ML-r2SCAN predicts that LaMgAlS4 (P-43m) has a largest longitudinal d of 8.6 pC/N.